Within ML-DFT (r2SCAN), TiK2Te2Se [No. 8] is found to have an ion-clamped dielectric constant (r²SCAN) of 6.10.
SnPrKTe$_3$ [#156] was studied in ML-DFT (r2SCAN), where its ion-clamped dielectric constant (r²SCAN) equals 9.3.
Within ML-DFT (r2SCAN), InBSiF6 [No. 156] is found to have an optical dielectric constant of 2.39.
PdLa$_2$S$_3$ [#15] was studied in ML-hybrid DFT (HSE06), where its optical dielectric constant equals 7.86.
Within ML-r²SCAN+U and HSE06, YNi$_3$V$_4$O$_{12}$ [#146] is found to have an optical dielectric constant of 6.55.
Within ML-DFT (r2SCAN), anti-Ruddlesden-Popper Ca$_4$P$_2$O is found to have an optical dielectric constant of 6.50.
KNb5O13 [I41md] was studied in ML-DFT (r2SCAN), where its optical dielectric constant equals 4.95.
In2Fe12Co3Cu18O40 [P-1] was studied in ML-hybrid DFT (HSE06), where its optical dielectric constant equals 5.80.
LaCa$_3$Sb$_3$ [#148] was studied in ML-DFT (r2SCAN), where its ion-clamped dielectric constant (r²SCAN) equals 9.4.
Within ML-DFT (r2SCAN), MgSmBa$_2$N$_3$ [#8] is found to have an optical dielectric constant of 7.15.
ordered Ga$_{0.75}$Al$_{0.25}$N [#8] was studied in ML-hybrid DFT (HSE06), where its optical dielectric constant equals 4.87.
AlS2 [C222] was studied in ML-DFT (r2SCAN), where its optical dielectric constant equals 4.76.
Within ML-hybrid DFT (HSE06), ScLiS$_2$ [#164] is found to have an optical dielectric constant of 5.82.
Within ML-DFT (r2SCAN), YSb$_2$Mo$_3$PO$_{16}$ [#15] is found to have an ion-clamped dielectric constant (r²SCAN) of 3.63.
Within ML-hybrid DFT (HSE06), CdGeAsPO$_8$ [#4] is found to have an optical dielectric constant of 3.01.
In12Sn3Se10Br10 [Imm2] was studied in ML-hybrid DFT (HSE06), where its optical dielectric constant equals 6.14.